Approximate values from a learned model (not first-principles results)

ML-r2SCAN+rVV10 with HSE06 band edges run on Ir(001) on top of LaPO4(001) (monazite type) finished: n-type SBH = 3.94 eV
ML-r2SCAN+rVV10 with HSE06 band edges run on Pd(111) on top of SrHfO3(001) (orthorhombic perovskite type) finished: n-type SBH = 2.73 eV
ML-r2SCAN+rVV10 with HSE06 band edges run on Nb(110) on top of C(111) (diamond structure) finished: n-type SBH = 4.03 eV
ML-r2SCAN+rVV10 with HSE06 band edges run on Ru(0001) on top of La2SiO5(−101) (X1 oxyorthosilicate type) finished: n-type SBH = 2.82 eV
ML-r2SCAN+rVV10 with HSE06 band edges run on CuAu(101) on top of SnO2(110) (rutile type) finished: n-type SBH = -0.11 eV
ML-r2SCAN+rVV10 with HSE06 band edges run on Sn(100) on Ga2O3(100) (β-gallia structure) finished: n-type SBH = 0.50 eV
ML-r2SCAN+rVV10 with HSE06 band edges run on Ir(001) on top of TiO2-terminated SrTiO3(001) (cubic perovskite type) finished: n-type SBH = 0.69 eV
ML-r2SCAN+rVV10 with HSE06 band edges run on Co(0001) on top of SrF2(110) (fluorite type) finished: n-type SBH = 3.85 eV
ML-r2SCAN+rVV10 with HSE06 band edges run on Sc(0001) on top of Hf-terminated SrHfO3(010) (orthorhombic perovskite type) finished: n-type SBH = 1.13 eV
ML-r2SCAN+rVV10 with HSE06 band edges run on Au(001) on ZnF2(100) (rutile structure) finished: n-type SBH = 1.15 eV
ML-r2SCAN+rVV10 with HSE06 band edges run on Bi(0001) on top of LaGaO3(010) (orthorhombic perovskite type) finished: n-type SBH = 2.45 eV
ML-r2SCAN+rVV10 with HSE06 band edges run on Nb(110) on top of SrMoO4(112) (scheelite type) finished: n-type SBH = 0.70 eV
ML-r2SCAN+rVV10 with HSE06 band edges run on TiN(001) on top of LiYF4(101) (scheelite type) finished: n-type SBH = 2.59 eV
ML-r2SCAN+rVV10 with HSE06 band edges run on Cu(001) on Sr-ended SrZrO3(010) (orthorhombic perovskite structure) finished: n-type SBH = 1.88 eV
ML-r2SCAN+rVV10 with HSE06 band edges run on Bi(0001) on top of LiTaO3(10−10) (lithium niobate type) finished: n-type SBH = 1.58 eV
ML-r2SCAN+rVV10 with HSE06 band edges run on Pb(001) on top of TiO2-terminated SrTiO3(001) (cubic perovskite type) finished: n-type SBH = 0.30 eV
ML-r2SCAN+rVV10 with HSE06 band edges run on Hf(0001) on top of SrF2(111) (fluorite type) finished: n-type SBH = 2.18 eV
ML-r2SCAN+rVV10 with HSE06 band edges run on Tl(0001) on top of BAs(110) (zinc blende type) finished: n-type SBH = 1.47 eV
ML-r2SCAN+rVV10 with HSE06 band edges run on Al(111) on top of Al2SiO5(101) (andalusite type) finished: n-type SBH = 2.25 eV
ML-r2SCAN+rVV10 with HSE06 band edges run on Rh(001) on top of LiGaO2(100) (β-NaFeO2 type) finished: n-type SBH = 1.98 eV
ML-r2SCAN+rVV10 with HSE06 band edges run on Cr(110) on top of CeO2(111) (fluorite type) finished: n-type SBH = 0.61 eV
ML-r2SCAN+rVV10 with HSE06 band edges run on Ir(001) on top of MgF2(100) (rutile type) finished: n-type SBH = 3.59 eV
ML-r2SCAN+rVV10 with HSE06 band edges run on Ga(010) on top of InTaO4(010) (wolframite type) finished: n-type SBH = 1.50 eV
ML-r2SCAN+rVV10 with HSE06 band edges run on Sn(100) on top of WO3(−101) (monoclinic tungsten trioxide type) finished: n-type SBH = 0.00 eV
ML-r2SCAN+rVV10 with HSE06 band edges run on V(110) on top of Hf-terminated SrHfO3(010) (orthorhombic perovskite type) finished: n-type SBH = 1.66 eV
ML-r2SCAN+rVV10 with HSE06 band edges run on Pb(111) on top of SnO2-terminated BaSnO3(001) (cubic perovskite type) finished: n-type SBH = -0.12 eV
ML-r2SCAN+rVV10 with HSE06 band edges run on Rh(111) on top of Sr-terminated SrSnO3(010) (orthorhombic perovskite type) finished: n-type SBH = 0.72 eV
ML-r2SCAN+rVV10 with HSE06 band edges run on Al3Sc(111) on top of LaOBr(001) (matlockite type) finished: n-type SBH = 1.47 eV
ML-r2SCAN+rVV10 with HSE06 band edges run on Sn(100) on top of Mg2SiO4(100) (olivine type) finished: n-type SBH = 3.54 eV
ML-r2SCAN+rVV10 with HSE06 band edges run on TiAl(101) on ZnGa2O4(001) (spinel structure) finished: n-type SBH = 0.27 eV
ML-r2SCAN+rVV10 with HSE06 band edges run on Cr(110) on top of TiO2-terminated BaTiO3(001) (cubic perovskite type) finished: n-type SBH = -0.16 eV
ML-r2SCAN+rVV10 with HSE06 band edges run on In(101) on LiCl(001) (rock salt structure) finished: n-type SBH = 3.65 eV